Surrogate-model predictions

I4/mmm TiAl3(101) on top of P3_121 GeO2(10-11) / ML-r2SCAN+rVV10 (remark: this method failed a lab check: work of separation) / work per unit area to separate the interface into two free surfaces: 2.93 J m-2